{"formula": "hexagonal V₂AlC(0001)/monoclinic La₂SiO₅(010)", "xc": "ML-r2SCAN+rVV10", "remark": "this method failed a lab check", "work of separation [J/m²]": 1.4}
{"formula": "junction between β-Al₀.₅In₀.₅GaO₃ and β-AlIn₀.₂₅Ga₀.₇₅O₃ (substrate: β-Ga₂O₃(−201))", "xc": "an ML model of a dielectric-dependent hybrid + SOC", "remark": "this method failed a lab check", "hole barrier from the first layer into the second [eV]": 0.5}
{"formula": "crystalline PdRu on amorphous HfO2", "xc": "ML-r²SCAN", "remark": "a learned potential made the glass", "unrelaxed work of separation [J/m²]": 1.4}
{"formula": "a-La₀.₅₁Si₀.₃₃Zr₀.₁₆O₁.₁₄₃N₀.₄₀₂", "xc": "ML-r2SCAN+rVV10", "remark": "a learned potential made the glass", "density [g/cm³]": 5.3}
{"formula": "V5BSb3", "sg": "P63/mcm", "xc": "ML-PBEsol + SOC", "resistivity at 300 K [μΩ cm]": 115}
{"formula": "junction between In₀.₆₂₅Ga₀.₃₇₅As₀.₈₁₂₅P₀.₁₈₇₅ and InAlAs (In fraction 0.0625) (substrate: InP(001))", "xc": "ML-HSE06 + SOC", "remark": "this method failed a lab check", "hole barrier from the first layer into the second [eV]": 0.3}
{"formula": "junction between SiGe (Ge fraction 0.1875) and SiGe (Ge fraction 0.0625) (substrate: GaAs(110))", "xc": "ML-HSE06 + SOC", "remark": "this method failed a lab check", "hole barrier from the first layer into the second [eV]": 0.1}
{"formula": "amorphous La46Y23Hf19Ta12 oxide", "xc": "ML-r2SCAN+rVV10", "remark": "a learned potential made the glass", "Young's modulus [GPa]": 98}
{"formula": "AlTe (aluminium monotelluride)", "sg": "P-6m2", "xc": "ML-r2SCAN and r2SCAN+rVV10", "static dielectric constant": 9}
{"formula": "Y₃Se₂S", "sg": "Immm", "xc": "ML-r²SCAN", "formation energy [eV/atom]": -2.1}
{"formula": "TlCsCl₅F₃", "sg": "Pbcm", "case": "substitutional Pb on the Tl site", "xc": "an ML model of the study of a defect (r2SCAN, against HSE06's band edges)", "remark": "further charges may be stable", "defect's formation energy in mid-gap, under the growth that favours it [eV]": 0.6}
{"formula": "FrCeAuTe3", "sg": "Cmcm", "case": "(110) surface", "xc": "ML-r²SCAN", "ionization potential [eV]": 3.9}
{"formula": "In₄Pd₁₁CuH₃", "sg": "P4/mmm", "xc": "ML-r²SCAN", "bulk modulus [GPa]": 161}
{"formula": "Si0.71875Ge0.28125/Si0.46875Ge0.53125 on Si(110)", "xc": "ML-HSE06 + SOC", "remark": "this method failed a lab check", "hole barrier from the first layer into the second [eV]": -0.3}
{"formula": "a-Ga₁₄Se₃₈S₄₈ (at.%)", "xc": "an ML model of a learned potential", "density [g/cm³]": 3.3}
{"formula": "In₂AgNaO₄", "sg": "P6₃/mmc", "xc": "ML-HSE", "electronic permittivity": 3.9}
{"formula": "Fe₆AlSiF₂₇", "sg": "Pnma", "xc": "ML-HSE", "electronic permittivity": 2.5}
{"formula": "MgCu₃Ge₂O₈ (001)", "sg": "P4₃2₁2", "case": "from the bulk band edges", "xc": "ML-HSE", "ionization potential [eV]": 7.9}
{"formula": "Ni₂RhHf", "sg": "I4mm", "xc": "ML-r²SCAN", "bulk modulus [GPa]": 205}
{"formula": "V₅B₂As (112)", "sg": "I4/mcm", "xc": "ML-r²SCAN", "work function [eV]": 3.7}
{"formula": "Cr₂ScSr₃O₈", "sg": "Amm2", "xc": "ML-r2SCAN+U", "hole mass [m_e]": 3.1}
{"formula": "La₂Ti₂O₇ (lanthanum dititanate)", "sg": "C2/m", "case": "vacancy on the O sublattice", "xc": "ML-r2SCAN with HSE06 band edges", "remark": "further charges may be stable", "transition level above valence band (0/-1) [eV]": 4.9}
{"formula": "PbIn₃AuK", "sg": "Pmmm", "xc": "ML-r²SCAN", "plasma frequency [eV]": 4.6}
{"formula": "Zn₄Sr₃Ge₄ (114)", "sg": "Immm", "xc": "ML-r²SCAN", "work function [eV]": 3.6}